Estimated by a model fitted to DFT

[ML-predicted HSE06] monoclinic InGaZnO4 (P2/m), defect pair of a phosphorus dopant on a gallium site and a tungsten dopant on a zinc site (P(Ga)–W(Zn)), alloy with ordered site occupancy: association energy (P(Ga) (q = +2) + W(Zn) (q = +4) -> (P(Ga)-W(Zn)) (q = +6), > 0 is attractive) = -1.78 eV
[ML-HSE06] monoclinic HfZrO4 (Pc), defect pair of a phosphorus dopant on a hafnium site and carbon in an interstitial position (P(Hf)–C(i)), alloy with ordered site occupancy: association energy (P(Hf) (q = +1) + C(i) (q = 0) -> (P(Hf)-C(i)) (q = +1), > 0 is attractive) = 2.03 eV
[ML-estimated HSE06] wurtzite GaN (P63mc), Ge on Ga's site next to Mo on Ga's site: association energy (Ge(Ga) (q = +1) + Mo(Ga) (q = +2) -> (Ge(Ga)-Mo(Ga)) (q = +3), > 0 is attractive) = -0.88 eV
[ML-predicted HSE06] AlN, defect pair of an arsenic dopant on a nitrogen site and an iron dopant on an aluminum site (As(N)–Fe(Al)): association energy (Fermi level in the middle of the gap, > 0 is attractive) = 0.54 eV
[surrogate HSE06] 2H-MoS2, defect pair of a magnesium dopant on a molybdenum site and hydrogen in an interstitial position (Mg(Mo)–H(i)): association energy (Mg(Mo) (q = -2) + H(i) (q = +1) -> (Mg(Mo)-H(i)) (q = -1), > 0 is attractive) = 1.43 eV
[estimated HSE06] 4H-SiC, defect pair of a beryllium dopant on a carbon site and a tellurium dopant on a silicon site (Be(C)–Te(Si)): association energy (Fermi level at the valence band maximum, > 0 is attractive) = 1.24 eV
[surrogate HSE06] rhombohedral LaAlO3 (R-3c), defect pair of a niobium dopant on a lanthanum site and lithium in an interstitial position (Nb(La)–Li(i)): association energy (Fermi level at the conduction band minimum, > 0 is attractive) = 0.72 eV
[ML-estimated HSE06] monoclinic ZrO2 (P2_1/c), defect pair of a lithium dopant on a zirconium site and a nitrogen dopant on an oxygen site (Li(Zr)–N(O)): association energy (Li(Zr) (q = 0) + N(O) (q = +5) -> (Li(Zr)-N(O)) (q = +5), > 0 is attractive) = 3.52 eV
[estimated HSE06] InP, defect pair of a calcium dopant on an indium site and an antimony dopant on an indium site (Ca(In)–Sb(In)): association energy (Ca(In) (q = -1) + Sb(In) (q = +1) -> (Ca(In)-Sb(In)) (q = 0), > 0 is attractive) = 0.36 eV
[ML-estimated HSE06] GaAs, defect pair of hydrogen in an interstitial position and lithium in an interstitial position (H(i)–Li(i)): association energy (H(i) (q = +1) + Li(i) (q = +1) -> (H(i)-Li(i)) (q = +2), > 0 is attractive) = -0.23 eV
[ML-estimated HSE06] c-BN, defect pair of a beryllium dopant on a boron site and a germanium dopant on a boron site (Be(B)–Ge(B)): association energy (Fermi level at the conduction band minimum, > 0 is attractive) = 0.25 eV
[estimated HSE06] Si, defect pair of a substitutional bismuth atom and a substitutional palladium atom (Bi(Si)–Pd(Si)): association energy (Bi(Si) (q = 0) + Pd(Si) (q = -1) -> (Bi(Si)-Pd(Si)) (q = -1), > 0 is attractive) = 0.79 eV